| formula | symmetry | system | functional | remark | result |
|---|---|---|---|---|---|
| (201)-oriented orthorhombic La-Ir-In compound La3IrIn2 surface | Pnma, orthorhombic | - | ML-PBEsol | - | surface formation energy 0.88 J/m^2 |
| Tl3Sc3HfS8 | R-3m | S migration by the vacancy mechanism, charge: -2, path: the easiest | ML-r2SCAN+rVV10 on a learned potential's paths | - | Em 1.33 eV |
| Al(Te) alloy at 900 K | - | - | ML-r2SCAN | - | segregation free energy at grain boundaries (ΔF_seg) -1.07 eV |
| tetragonal La4Sb2N | I4/mmm, tetragonal | - | ML-r2SCAN+rVV10 | - | plasma frequency ωp 2.95 eV |
| monoclinic Rh11Al20CrO48 (rhodium aluminum chromium oxide) | C2, monoclinic | - | ML-r2SCANh | - | heat of formation -2.52 eV atom⁻¹ |
| Gd(SH)S | P21212 | (001) surface | ML-r2SCAN | - | ionization potential (IP) 6.24 eV |
| chalcopyrite BeGeAs2 | - | - | ML-HSE06 | - | predicted electronic band gap 1.25 eV |
| orthorhombic Li3AgCl4 (lithium silver chloride) | Pmn2_1, orthorhombic | - | ML-r2SCAN+rVV10 | - | electron effective mass m* 0.52 m_e |
| monoclinic Pd5W(PO4)6 | P2, monoclinic | - | ML-HSE06 | - | predicted electronic band gap 1.72 eV |
| K0.5Ag0.5NbO3/KTaO3 on SrSnO3(001) | - | - | an ML model of a dielectric-dependent hybrid with spin–orbit coupling | this method failed a lab check | valence band offset (K0.5Ag0.5NbO3 relative to KTaO3) 0.39 eV |
| amorphous Ge9S60Se31 | - | - | ML-r2SCAN+rVV10 | a learned potential made the glass | gravimetric density 2.89 g cm⁻³ |
| metallic silver | - | dilute Mg impurity | ML-r2SCAN | - | solution energy referenced to the solute's elemental chemical potential -0.55 eV |
| monoclinic LiScMo2O8 (lithium scandium molybdenum oxide) | C2/c, monoclinic | - | ML-r2SCAN+rVV10 | - | shear modulus μ 48.7 GPa |
| monoclinic Y6SbAs3Se2 | C2/m, monoclinic | - | ML-r2SCAN+rVV10 | - | plasma frequency ωp 4.08 eV |
| tetragonal SrHCl(001) grown on cubic LiCl(100) | - | - | ML-r2SCAN+rVV10 | this method failed a lab check | work of separation (WoS) 0.30 J/m^2 |
| Pb3TeS4Br2 | Amm2 | (001) surface | ML-r2SCAN+rVV10 | - | surface formation energy 0.27 J/m^2 |
| cubic LiBr(110)/orthorhombic LaYO3(001) heterointerface | - | - | ML-r2SCAN+rVV10 with HSE06 band edges | - | valence band offset (LiBr relative to LaYO3) -0.68 eV |
| tetragonal scandium orthoniobate | I4_1md, tetragonal | - | ML-HSE06, on the structure from r2SCAN+U | - | ε_inf 4.86 |
| (100)-oriented tetragonal Pt-Sn compound Pt4Sn surface | P4/nmm, tetragonal | - | ML-r2SCAN | - | E_vac − EF 4.99 eV |
| (101)-oriented tetragonal Fe-Co-Ga compound Fe3Co4Ga surface | P4/mmm, tetragonal | - | ML-r2SCAN | - | E_vac − EF 4.23 eV |
| DyH3 | P-3c1 | (10-10) surface | ML-r2SCAN | - | E_vac − EF 2.62 eV |
| bilayer of RhTeCl | - | - | ML-r2SCAN+rVV10 | this method failed a lab check | reversible work of separation per unit interface area 0.290 J/m^2 |
| rhombohedral Pt7Ge2 (platinum germanide) | R-3m, rhombohedral | - | ML-r2SCAN | - | predicted electronic band gap 0.00 eV |
| LiP | P21/c | interstitial P, in the growth that favours it most | ML-r2SCAN+rVV10 with HSE06 band edges | further charges may be stable | energy of defect formation with the Fermi level at the gap centre 2.06 eV |
| orthorhombic CaSbF5 | Cmcm, orthorhombic | - | ML-r2SCAN+rVV10 | - | predicted electronic band gap 5.18 eV |
| Ti2Nb4Sb3Te12Pd3 | P21/m | - | ML-r2SCAN+rVV10 | - | predicted electronic band gap 0.00 eV |
| monoclinic TiSnO3 (titanium tin oxide) | P2_1/m, monoclinic | H interstitial | ML-DD-RSH-CAM | further charges may be stable | transition level ε(0/+) measured from the VBM 2.27 eV |
| Zr3CTe | Cmcm | (221) surface | ML-r2SCAN | - | ΔE_H* (r2SCAN) -1.40 eV |
| triclinic Ba7Zr(BO3)6 | P-1, triclinic | H interstitial | ML-DD-RSH-CAM | further charges may be stable | transition level ε(0/+) measured from the VBM 4.90 eV |
| Ag(111)/Nb2C(0001) (anti-CdI2 type) interface | - | - | ML-r2SCAN+rVV10 | this method failed a lab check | interfacial cleavage energy 3.21 J/m^2 |
| rhombohedral FrAuH2 (francium gold hydride) | R-3m, rhombohedral | - | ML-r2SCAN+rVV10 | - | mh 1.17 m_e |
| monoclinic ZnGa3SnN5 (zinc gallium tin nitride) | P2_1, monoclinic | - | ML-r2SCAN | - | heat of formation -0.43 eV atom⁻¹ |